Rough figures, taken from calculations and perturbed at random

approximate HSE run on Si, complex formed by Se on a lattice site and Ga on a lattice site (SeSi–GaSi) (remark: at or just beyond a band edge in HSE06) finished: acceptor ionization energy (−/0) = 1.77 eV